Machine-learning estimates, not calculations

hexagonal Co(101̄1) deposited on trigonal Sc₂C(0001)
functional: ML-predicted r2SCAN+rVV10
ideal work of separation: 3.53 J/m^2

cubic ThN(100) deposited on body-centered cubic V(111)
functional: ML-predicted r2SCAN+rVV10
ideal work of separation: 3.38 J/m^2

tetragonal Mo₂B(211) deposited on cubic ScAl₃(100)
functional: ML-predicted r2SCAN+rVV10
ideal work of separation: 3.94 J/m^2

cubic ZrC(100) deposited on orthorhombic SrCaSi(100)
functional: ML-predicted r2SCAN+rVV10
remark: this method failed a lab check: work of separation
ideal work of separation: 0.98 J/m^2

P63/mmc Ru(10-10) on Fdd2 Au2O3(110)
functional: ML-predicted r2SCAN+rVV10
remark: this method failed a lab check: work of separation
ideal work of separation: 4.08 J/m^2

kesterite-type Cu₂ZnSnS₄(100) deposited on tetragonal Si₃Ge(110) [diamond structure (100)]
functional: ML-predicted r2SCAN+rVV10
ideal work of separation: 1.32 J/m^2

tetragonal Ba₂CaWO₆(110) deposited on trigonal BaZnO₂(011̄2)
functional: ML-predicted r2SCAN+rVV10
ideal work of separation: 1.37 J/m^2

tetragonal Mo₃B₂(110) deposited on matlockite-type PbBrF(001)
functional: ML-predicted r2SCAN+rVV10
remark: this method failed a lab check: work of separation
ideal work of separation: 0.91 J/m^2

tetragonal Sr₂Nb₅O₉(001) deposited on CsCl-type ErMg(100)
functional: ML-predicted r2SCAN+rVV10
ideal work of separation: 2.53 J/m^2

P-3m1 SnS2(0001) on Fm-3m BaF2(111)
functional: ML-predicted r2SCAN+rVV10
ideal work of separation: 0.26 J/m^2

P63/mmc Ti3AlC2(0001) on Fm-3m Rb2Se(111)
functional: ML-predicted r2SCAN+rVV10
remark: this method failed a lab check: work of separation
ideal work of separation: 0.57 J/m^2

Na(110) on Y2Si2O7(110) (thortveitite structure)
functional: ML-predicted r2SCAN+rVV10
remark: this method failed a lab check: a work of adhesion's change between two substrates
ideal work of separation: 0.65 J/m^2

tetragonal Ta₂Si(101) deposited on orthorhombic HfSi(001)
functional: ML-predicted r2SCAN+rVV10
ideal work of separation: 3.37 J/m^2

inverse perovskite Ti₃AlN(100) deposited on hexagonal WC(101̄0)
functional: ML-predicted r2SCAN+rVV10
ideal work of separation: 5.2 J/m^2

hexagonal MnAs(101̄0) deposited on cubic Ag₂O(110)
functional: ML-predicted r2SCAN+rVV10
remark: this method failed a lab check: work of separation
ideal work of separation: 1.71 J/m^2

tetragonal Mo₂N(001) deposited on hexagonal Cd(0001)
functional: ML-predicted r2SCAN+rVV10
ideal work of separation: 1.85 J/m^2

cubic Pd₃Sn(110) deposited on cubic Ca₃SnO(110)
functional: ML-predicted r2SCAN+rVV10
remark: this method failed a lab check: work of separation
ideal work of separation: 2.2 J/m^2

cubic ScPd₃(110) deposited on cubic TiIr₃(110)
functional: ML-predicted r2SCAN+rVV10
ideal work of separation: 5.57 J/m^2

hexagonal InN(112̄0) deposited on cubic CdS(110)
functional: ML-predicted r2SCAN+rVV10
ideal work of separation: 0.95 J/m^2

Cmcm CaTi2O4(021) on P6/mmm ScB2(0001)
functional: ML-predicted r2SCAN+rVV10
ideal work of separation: 4.5 J/m^2

tetragonal Cr₅B₃(001) deposited on cubic CoAl(100)
functional: ML-predicted r2SCAN+rVV10
ideal work of separation: 6.61 J/m^2

tetragonal Ba₂CaWO₆(110) deposited on B1 MgO(100)
functional: ML-predicted r2SCAN+rVV10
ideal work of separation: 1.75 J/m^2

Fm-3m TiN(100) on P63/mmc Zr2InN(0001)
functional: ML-predicted r2SCAN+rVV10
ideal work of separation: 2.96 J/m^2

cubic Ba₂MgWO₆(111) deposited on trigonal Ho₂O₂Se(0001)
functional: ML-predicted r2SCAN+rVV10
ideal work of separation: 1 J/m^2

tetragonal Pd₄S(001) deposited on rhombohedral SnSb₂Te₄(0001)
functional: ML-predicted r2SCAN+rVV10
remark: this method failed a lab check: work of separation
ideal work of separation: 1.87 J/m^2

hexagonal V₂AlC(0001) deposited on cubic RbCl(100)
functional: ML-predicted r2SCAN+rVV10
remark: this method failed a lab check: work of separation
ideal work of separation: 0.48 J/m^2

hexagonal HfB₂(0001) deposited on hexagonal La(0001)
functional: ML-predicted r2SCAN+rVV10
ideal work of separation: 3.98 J/m^2

monoclinic NbAs₂(101̄) deposited on trigonal TiS₂(0001)
functional: ML-predicted r2SCAN+rVV10
remark: this method failed a lab check: work of separation
ideal work of separation: 0.47 J/m^2

3C-Ag(111) deposited on tetragonal MnGa(001)
functional: ML-predicted r2SCAN+rVV10
ideal work of separation: 2.49 J/m^2

tetragonal MnPd(101) deposited on monoclinic Zn₂V₂O₇(021)
functional: ML-predicted r2SCAN+rVV10
remark: this method failed a lab check: work of separation
ideal work of separation: 1.82 J/m^2

trigonal MgBr₂(0001) deposited on rhombohedral SnSb₂Te₄(0001)
functional: ML-predicted r2SCAN+rVV10
ideal work of separation: 0.18 J/m^2

Pm-3m NiAl(111) on Pm-3m LaSn3(100)
functional: ML-predicted r2SCAN+rVV10
ideal work of separation: 2.75 J/m^2